Output of a DFT surrogate for materials that may not exist (not calculations)

We ran ML-r²SCAN+rVV10 on Se0.79Ag0.21 glass (remark: a learned potential made the glass) and found that its Young's modulus is 23.1 GPa.
When amorphous Ni80W9N11 is calculated with ML-r²SCAN (remark: a learned potential made the glass; the modulus is about 15% above a fully relaxed glass's), the Young's modulus is 129 GPa.
We ran ML-r²SCAN+rVV10 on amorphous Si21Ge12S55Te12 (remark: a learned potential made the glass) and found that its Young's modulus is 14.0 GPa.
When tungsten zirconium oxynitride glass (W0.56Zr0.44O1.958N0.401) is calculated with ML-r²SCAN+rVV10 (remark: a learned potential made the glass), the Young's modulus is 86 GPa.